Estimated by a model fitted to DFT

crystal, space group, system, theory, remark, result
hexagonal La₂O₃, P3̄m1, defect pair of a Si substitutional on La and a Mo substitutional on La, estimated HSE06 hybrid DFT, shallow levels aren't counted, (3+/2+) charge transition level above the VBM 2.47 eV
tetragonal SrTiO₃, I4/mcm, defect pair of a native Sr interstitial and a Si substitutional on Ti, surrogate HSE06 hybrid DFT, -, E_bind for Si_Ti[0] + Srᵢ[2+] -> (Si_Ti-Srᵢ)[2+] (energy cost of separating the pair) 0.21 eV
c-In₂O₃, -, defect pair of a W substitutional on In and a S substitutional on O, surrogate HSE06 hybrid DFT, shallow levels aren't counted, (5+/3+) charge transition level below the CBM 1.84 eV
GaAs, -, defect pair of antisite Ga on the As sublattice and an Al substitutional on Ga, ML-predicted HSE06 hybrid DFT, -, E_bind for Al_Ga[0] + Ga_As[+] -> (Al_Ga-Ga_As)[+] (energy cost of separating the pair) 0.18 eV
α-Al2O3, R-3c, La on Al's site next to S on O's site, estimated HSE06 hybrid DFT, shallow levels aren't counted, (+/0) charge transition level below the CBM 5.97 eV
β-Si3N4, P63/m, Lu on Si's site next to Sc on Si's site, ML-estimated HSE06 hybrid DFT, shallow levels aren't counted, (+/0) charge transition level below the CBM 5.55 eV
rhombohedral perovskite LaAlO₃, -, defect pair of an interstitial C atom and a C substitutional on La, estimated HSE06 hybrid DFT, shallow levels aren't counted, (+/−) charge transition level above the VBM 3.22 eV
CdTe, -, "diffusion of the O_Te-V_Te complex, q=-2", ML-estimated r2SCAN meta-GGA, -, migration barrier 1.86 eV